Approximate values from a learned model for possibly hypothetical materials (not calculations)

When a neutral Si-site vacancy (V_Si) in MgRh3Si2 [Imma] (Si-rich conditions) is calculated with ML-r²SCAN, the E_f is 2.61 eV.